Machine-learning estimates for known or invented materials (not simulated directly).

At the ML-r2SCAN shifted to the HSE06 gap level, Ag$_{4}$ScLa$_{3}$Ba$_{4}$S$_{12}$ in Cmcm shows a refractive index n in the crystallographic c direction at λ = 589 nm of 2.6.
At the ML-r²SCAN level, In$_{14}$YNd$_{7}$Ge$_{8}$Sb$_{2}$ in I-42m shows a transverse contraction ratio of 0.28.